Machine-learning estimates, not calculations

- Ir(001) deposited on Mo₂B(101): ML-r2SCAN+rVV10 (remark: this method has passed no lab check, and failed one on pairs that react) work of separation 6.04 J/m²
- P63/mmc Nb2AlC(0001) on P63/mmc Nb2GaC(0001): ML-r2SCAN+rVV10 work of separation 5.78 J/m²
- α-SnWO₄(010)/hexagonal GaN(112̄0) interface: ML-r2SCAN+rVV10 work of separation 0.85 J/m²
- hexagonal LaGa₂(101̄1)/cubic BeSe(110) interface: ML-r2SCAN+rVV10 (remark: this method failed a lab check: work of separation) work of separation 0.82 J/m²